Formula	Theory	Remark	Work of separation [J/m^2]
Ti2AlC (0001) on top of HgCdTe2 (001) [zincblende (100)]	ML-r2SCAN+rVV10	this method failed a lab check	2.65
Sc2C (0001) on top of KYS2 (10-14)	ML-r2SCAN+rVV10	this method failed a lab check	1.07
Fm-3m KF(100) on P42/nmc ZrO2(100), fit 2	ML-r2SCAN+rVV10	this method failed a lab check	0.83
TeO2 (101) on top of InS (010)	ML-r2SCAN+rVV10	this method failed a lab check	0.72
LiBr (100) on top of HfO2 (100) [P42/mnm]	ML-r2SCAN+rVV10	this method failed a lab check	0.66
NbSb2 (20-1) on top of B6O (10-11)	ML-r2SCAN+rVV10	this method failed a lab check	2.15
C2/m TaSb2(20-1) on Fm-3m SrF2(110)	ML-r2SCAN+rVV10	this method failed a lab check	0.30
Hf2N2S (01-11) on top of Bi2Se3 (0001), coincidence cell 2	ML-r2SCAN+rVV10	this method failed a lab check	0.36
LiPd (0001) on top of Na2HgO2 (001)	ML-r2SCAN+rVV10	this method failed a lab check	1.33
Fd-3m Ag2MoO4(110) on F-43m AlAs(110)	ML-r2SCAN+rVV10	this method failed a lab check	1.50
PrSF (001) on top of BaH2 (100)	ML-r2SCAN+rVV10	this method failed a lab check	0.96
Mo (110) on top of BaNb7O9 (001)	ML-r2SCAN+rVV10	this method failed a lab check	2.01
P21/m Zn3Mo2O9(10-2) on Fm-3m Cu(111), fit 4	ML-r2SCAN+rVV10	this method failed a lab check	1.08
SrNb4O6 (001) on top of BaSiO3 (001)	ML-r2SCAN+rVV10	this method failed a lab check	1.00
Ag (111) on top of YCo5 (0001)	ML-r2SCAN+rVV10	this method failed a lab check	2.96
CuInO2 (01-12) on top of SrCN2 (01-12)	ML-r2SCAN+rVV10	this method failed a lab check	0.93
Y3Ge4 (001) on top of SiO2 (101) [P41212]	ML-r2SCAN+rVV10	this method failed a lab check	2.35
PtTe (0001) on top of TbNiSb (110)	ML-r2SCAN+rVV10	this method failed a lab check	1.23
Pm-3m HoMg(111) on Cmc21 Sr2Nb2O7(010)	ML-r2SCAN+rVV10	this method failed a lab check	2.20
Ti5Si4 (101) on top of SnS (100)	ML-r2SCAN+rVV10	this method failed a lab check	1.56
Fd-3m Mg2GeO4(110) on P6/mmm Li3N(10-10)	ML-r2SCAN+rVV10	this method failed a lab check	1.92
P-6m2 NbN(10-10) on P63/mmc AuSn(0001)	ML-r2SCAN+rVV10	this method failed a lab check	1.36
Pnma Nb2C(100) on Fm-3m VN(100)	ML-r2SCAN+rVV10	this method failed a lab check	3.20
CuAlTe2 (001) on top of LiH (100)	ML-r2SCAN+rVV10	this method failed a lab check	0.12
KYS2 (10-14) on top of tetragonal BaTiO3 (100), coincidence cell 2	ML-r2SCAN+rVV10	this method failed a lab check	1.39
Bi2TeO6 (110) on top of FePd (001), coincidence cell 2	ML-r2SCAN+rVV10	this method failed a lab check	3.24
NiB (111) on top of AlNbO4 (001)	ML-r2SCAN+rVV10	this method failed a lab check	0.85
δ-NbN (100) on top of Si (110), coincidence cell 2	ML-r2SCAN+rVV10	this method failed a lab check	1.86
tetragonal PbTiO3 (100) on top of MoSi2 (101), coincidence cell 4	ML-r2SCAN+rVV10	this method failed a lab check	1.56
CaCrO4 (100) on top of trigonal SiO2 (10-11), coincidence cell 2	ML-r2SCAN+rVV10	this method failed a lab check	1.89
Hf5Ge3 (0001) on top of TaNi3 (010)	ML-r2SCAN+rVV10	this method failed a lab check	4.78
Pd4Se (001) on top of CsH (100)	ML-r2SCAN+rVV10	this method failed a lab check	1.54